Estimates for ideal, clean interfaces

According to ML-r2SCAN+rVV10, Ba2ZnBi2(010) [Ibam]/Ag2BaSnS4(001) [I222] has a work of separation W_sep of 0.71 J m⁻². At the ML-r2SCAN+rVV10 level, TaGe2(10-11) [P6_222]/Rh(110) [Fm-3m] shows a work of separation W_sep of 4.69 J m⁻². At the ML-r2SCAN+rVV10 level, Nb2AlC(0001) [P6_3/mmc]/Tb(10-11) [P6_3/mmc] shows a work of separation W_sep of 3 J m⁻². According to ML-r2SCAN+rVV10, TaN(11-20) [P-62m]/Na(110) [Im-3m] has a work of separation W_sep of 1.35 J m⁻². At the ML-r2SCAN+rVV10 level, Pm-3m ScAl3(100) on P4mm BaTiO3(100) (remark: this method failed a lab check: work of separation) shows a work of separation W_sep of 2.41 J m⁻². At the ML-r2SCAN+rVV10 level, I4/mmm Pr2O2Te(101) on C2/m Gd3BiO3(001) shows a work of separation W_sep of 1.98 J m⁻². According to ML-r2SCAN+rVV10, Ca2PI(0001) [R-3m]/BaTe2(100) [I4/mcm] has a work of separation W_sep of 0.47 J m⁻². At the ML-r2SCAN+rVV10 level, P63/mmc Os(0001) on Fm-3m Ni(100) shows a work of separation W_sep of 5.64 J m⁻². At the ML-r2SCAN+rVV10 level, R-3c Ni3C(10-14) on R-3m CuRhO2(10-14) (remark: this method failed a lab check: work of separation) shows a work of separation W_sep of 3.01 J m⁻². According to ML-r2SCAN+rVV10, P63/mmc YCuO2(11-22) on I4/mmm Ba2ZnN2(001) has a work of separation W_sep of 1.54 J m⁻². According to ML-r2SCAN+rVV10, I4/mcm Hf2Si(001) on Fm-3m PmPo(100) has a work of separation W_sep of 2.25 J m⁻². At the ML-r2SCAN+rVV10 level, CoGe2(201) [Cmce]/NiAl(110) [Pm-3m] shows a work of separation W_sep of 3.02 J m⁻². At the ML-r2SCAN+rVV10 level, Cu(001) on AlF3(10−10) (rhombohedral trifluoride structure) (remark: this method failed a lab check: a work of adhesion's change between two substrates) shows a work of separation W_sep of 0.26 J m⁻². According to ML-r2SCAN+rVV10, Ir3Si(001) [I4/mcm]/MgSc2S4(100) [Fd-3m] (remark: this method failed a lab check: work of separation) has a work of separation W_sep of 1.94 J m⁻². According to ML-r2SCAN+rVV10, Yb(100) [Fm-3m]/MgCO3(10-14) [R-3c] (remark: this method failed a lab check: work of separation) has a work of separation W_sep of 0.67 J m⁻². At the ML-r2SCAN+rVV10 level, La2O2S(01-11) [P-3m1]/SrTiO3(100) [Pm-3m] shows a work of separation W_sep of 1.45 J m⁻².